Output of a DFT surrogate for materials that may not exist (not first-principles results).

Ag$_{2}$LaSr (Amm2), (106) facet
functional: ML-DFT-r2SCAN
adsorption energy of HCOO by r2SCAN: -3.77 eV

LaV8 (I4/mmm), (103) surface
functional: an ML model of the study of adsorption in HSE06+D4 (starting from r2SCAN's structures)
adsorption energy of CO by HSE06+D4: -3.37 eV

Cr$_{2}$Ga$_{3}$Ni$_{12}$Pt (Fmm2), (012) facet
functional: ML-BEEF-vdW, on RPBE's structures
adsorption energy of H by BEEF-vdW: -0.64 eV

RbGe3TaO9 (P21/m), (11-2) surface
functional: an ML model of the study of adsorption in HSE06 (starting from r2SCAN's structures)
adsorption energy of CO by HSE06: -0.60 eV

Al$_{2}$CaCu$_{3}$ (P6/mmm), (11-20) facet
functional: an ML model of the study of adsorption in HSE06 (starting from r2SCAN's structures)
adsorption energy of N by HSE06: -0.82 eV

B$_{6}$ScTa$_{4}$ (Cmmm), (201) facet
functional: ML-DFT-r2SCAN
adsorption energy of S by r2SCAN: -3.13 eV

EuO$_{6}$Ra$_{2}$Te (P6$_{3}$/m), (10-10) facet
functional: ML-BEEF-vdW, on RPBE's structures
adsorption energy of CO by BEEF-vdW: -0.69 eV

Sr2Pt4Zn3Sn (P-4m2), (112) surface
functional: ML-RPBE
adsorption energy of N by RPBE: 1.07 eV